Estimates for ideal, clean interfaces

| formula | method | remark | ideal work of separation [J/m²] |
|---|---|---|---|
| barium(110) in contact with boron nitride (0001) (layered boron nitride structure) | ML-r²SCAN+rVV10 | this method failed its lab check | 0.2 |